Estimates, from a fitted model

# ML-estimated energy gap [eV]
HgAgS3Sb | 1.78
Al9C2Se2ClO14 | 4.88
NaGa2O3 | 4.10
Sn3CdRb2Te8 | 1.14
CaRu0.8Ti0.2F6 | 2.23
Cu3TiNaO4 | 2.09
GaAs0.9Bi0.1 (F-43m, #216) | 0.82
CaGeN2 | 3.71
Na2In2Si0.03Ge0.97S6 | 3.17
Ru5P2Pb3O16 | 1.06
Al3LaO6 | 6.49
Ba2AsPSe5 | 1.84
FeCa6C2N7 | 1.86
BiTmO8N2 | 3.40
Na4MgSi2Se1.2P4.8 (C2) | 2.07
Ba0.25Mg0.75O | 5.45